Surrogate-model predictions

## tetragonal GeO2, interstitial F adjacent to interstitial Li
ML-predicted HSE06 results
binding energy with the Fermi level at the conduction band's bottom: 0.87 eV

## rutile TiO2, P on O's site next to interstitial Ni
estimated HSE06 results
Fermi-level-dependent binding energy at mid-gap: -0.05 eV